Machine-learning estimates, not calculations

{"formula": "tetragonal Nb5Te4(100) on top of half-Heusler YNiSb(110)", "xc": "ML-estimated r2SCAN+rVV10", "remark": "this method failed a lab check: work of separation", "separation work [J/m²]": 1.03}